Rough figures, taken from calculations and perturbed at random

[approximate HSE06] quartz-type GeO2, substitutional N on the O sublattice: +1/0 thermodynamic level (from VBM) = 1.26 eV
[approximate HSE06] germanium, first-neighbour pair formed by F at an interstitial site and a vacant Ge site: reaction energy gain for v_Ge(-1) + F_i(+1) → v_Ge–F_i(0) = 1.83 eV
[approximate HSE06] w-AlN, nearest-neighbour pair of substitutional Sc on the Al site and a single Mg atom replacing Al: 0/-1 charge-state transition energy above the VBM = 1.02 eV
[approximate HSE06] InGaZnO4 (P2/m), lithium on the zinc site next to a V_Ga vacancy, an ordered alloy (remark: Li_Zn–v_Ga(-4) can rearrange into a lower defect; Li_Zn–v_Ga(-4) may not be converged; Li_Zn–v_Ga can rearrange into a lower defect; v_Ga can rearrange into a lower defect): binding energy associated with Li_Zn(-1) + v_Ga(-3) → Li_Zn–v_Ga(-4) = -0.67 eV